Estimates, from a fitted model

Each compound, then its ML-estimated fundamental gap [electronvolts]
Mn10Ge3O16 (space group R-3m): 3.6
NaLa3GeS7: 2.9
In0.99B0.01As0.99P0.01: 0.39
Ir0.67S1.6Hf0.4: 1.2
Si0.95Ge0.05O2: 8.2
cubic TlI0.8Cl0.2 (space group #221): 2.6
CsZr2Se6: 1.2
NaCdI3: 3.1
monoclinic Cu2Sn0.85Pb0.15N2 (space group #15): 0.9
CeV2S0.68I0.32O9 (space group Pbcm): 2.4
Cs2Ag0.94Cu0.06Br2I: 3.4
rhombohedral Li5IO6 (space group #167): 4.1
Cs2Sn(BaSe3)2: 2.1
Ge0.6Sn0.4S: 1.4
CaAs2S0.3O5.7: 4.8
In0.8Al0.2GaS3: 3.0
Ge3P4: 1.2
CsPBaO4: 6.9
orthorhombic CsYHg0.8Zn0.2Se3 (space group #63): 2.4
ordered BaS0.8Se0.2: 3.5
Ca2TiGe2O8: 4.1
La4AsSbS9: 2.1
ZnGe0.6Si0.4As2: 1.4
Ba0.05Eu0.95Cd2As2: 0.76
Cu0.995Nd0.005O: 1.4
Fe0.255Sb0.765Se: 0.66
Ag5PSe4Cl2: 2.2
Cs2LiFeI6: 1.8
PbBi1.09Sb0.91Te4: 0.19
LiBSe2: 3.4
InAgSnTe4: 0.70
Se4.6Te0.4F4: 2.1